amorphous Ti0.8Nb0.2O2.1 on GaN; ML-r2SCAN with hybrid band edges (remark: a learned potential made the glass; this method failed a lab check); electron barrier 0.65 eV
Lu2Ti2O7 deposited on InGaAs2; ML-r2SCAN with hybrid band edges (remark: a learned potential made the glass; this method failed a lab check); electron barrier 2.08 eV
Sm0.8Si0.2O1.6 deposited on single-layer MoTe2; ML-r2SCAN with hybrid band edges (remark: a learned potential made the glass; this method failed a lab check; 4f levels left out); electron barrier 2.78 eV
Ti0.9Dy0.1O1.95 deposited on InGaSb2; ML-r2SCAN with hybrid band edges (remark: a learned potential made the glass; this method failed a lab check; 4f levels left out); electron barrier 1.49 eV
Tb0.8La0.2O1.5 deposited on GaN; ML-r2SCAN with hybrid band edges (remark: a learned potential made the glass; this method failed a lab check; 4f levels left out); electron barrier 1.39 eV
SrTiO3 deposited on InSb; ML-r2SCAN with hybrid band edges (remark: a learned potential made the glass; this method failed a lab check); electron barrier 2.96 eV
Dy0.8Y0.2O1.5 deposited on single-layer MoS2; ML-r2SCAN with hybrid band edges (remark: a learned potential made the glass; this method failed a lab check; 4f levels left out); electron barrier 3.34 eV
BeSiO3 deposited on 4H-SiC; ML-r2SCAN with hybrid band edges (remark: a learned potential made the glass; this method failed a lab check); electron barrier 2.56 eV
SrO deposited on InP; ML-r2SCAN with hybrid band edges (remark: a learned potential made the glass; this method failed a lab check); electron barrier 1.62 eV
Sn0.6Al0.4O1.8 deposited on GaN; ML-r2SCAN with hybrid band edges (remark: a learned potential made the glass; this method failed a lab check); electron barrier -0.41 eV
Ta0.7Hf0.3O2.35 deposited on 4H-SiC; ML-r2SCAN with hybrid band edges (remark: a learned potential made the glass; this method failed a lab check); electron barrier 0.45 eV
Sr0.8Sc0.2O1.1 deposited on 4H-SiC; ML-r2SCAN with hybrid band edges (remark: a learned potential made the glass; this method failed a lab check); electron barrier -0.37 eV
Nb0.6Ti0.4O2.3 deposited on Ge; ML-r2SCAN with hybrid band edges (remark: a learned potential made the glass; this method failed a lab check); electron barrier 1.06 eV
Ga0.9Ta0.1O1.6 deposited on single-layer WSe2; ML-r2SCAN with hybrid band edges (remark: a learned potential made the glass; this method failed a lab check); electron barrier -0.38 eV
Zr0.9Zn0.1O1.38N0.35 deposited on GaN; ML-r2SCAN with hybrid band edges (remark: a learned potential made the glass; this method failed a lab check); electron barrier 0.86 eV
AlTlO3 deposited on GaN; ML-r2SCAN with hybrid band edges (remark: a learned potential made the glass; this method failed a lab check); electron barrier 0.63 eV
Y0.7Ta0.3O1.54N0.17 deposited on 4H-SiC; ML-r2SCAN with hybrid band edges (remark: a learned potential made the glass; this method failed a lab check); electron barrier 0.08 eV
Ti0.6Zn0.4O1.6 deposited on 4H-SiC; ML-r2SCAN with hybrid band edges (remark: a learned potential made the glass; this method failed a lab check); electron barrier -0.18 eV
amorphous Ti0.9Nb0.1O1.76N0.2 on 4H-SiC; ML-r2SCAN with hybrid band edges (remark: a learned potential made the glass; this method failed a lab check); electron barrier -0.61 eV
Nd0.9Al0.1O1.5 deposited on Si; ML-r2SCAN with hybrid band edges (remark: a learned potential made the glass; this method failed a lab check; 4f levels left out); electron barrier 1.77 eV
TiZrO4 deposited on single-layer MoS2; ML-r2SCAN with hybrid band edges (remark: a learned potential made the glass; this method failed a lab check); electron barrier 1.00 eV
GexZr1−xO2 (x = 0.7) deposited on Si; ML-r2SCAN with hybrid band edges (remark: a learned potential made the glass; this method failed a lab check); electron barrier 0.95 eV
Sc0.6Y0.4O1.5 deposited on 4H-SiC; ML-r2SCAN with hybrid band edges (remark: a learned potential made the glass; this method failed a lab check); electron barrier 0.38 eV
P0.8Ga0.2O2.3 deposited on single-layer MoSe2; ML-r2SCAN with hybrid band edges (remark: a learned potential made the glass; this method failed a lab check); electron barrier 1.85 eV
Tm2O3 deposited on GaN; ML-r2SCAN with hybrid band edges (remark: a learned potential made the glass; this method failed a lab check; 4f levels left out); electron barrier 1.33 eV
In0.7Si0.3O1.65 deposited on GaN; ML-r2SCAN with hybrid band edges (remark: a learned potential made the glass; this method failed a lab check); electron barrier -0.52 eV
amorphous Zr0.6Si0.4O2 on Ge; ML-r2SCAN with hybrid band edges (remark: a learned potential made the glass; this method failed a lab check); electron barrier 2.81 eV
amorphous Ga0.9Ba0.1O1.9 on InGaSb2; ML-r2SCAN with hybrid band edges (remark: a learned potential made the glass; this method failed a lab check); electron barrier 1.12 eV
amorphous DyLaO3 on SiGe; ML-r2SCAN with hybrid band edges (remark: a learned potential made the glass; this method failed a lab check; 4f levels left out); electron barrier 2.06 eV
Ga0.9Nb0.1O1.6 deposited on single-layer MoSe2; ML-r2SCAN with hybrid band edges (remark: a learned potential made the glass; this method failed a lab check); electron barrier 0.02 eV
Al0.7Nb0.3O1.8 deposited on 4H-SiC; ML-r2SCAN with hybrid band edges (remark: a learned potential made the glass; this method failed a lab check); electron barrier 0.26 eV
Al0.5Si0.5O1.07N0.46 deposited on GaN; ML-r2SCAN with hybrid band edges (remark: a learned potential made the glass; this method failed a lab check); electron barrier 2.92 eV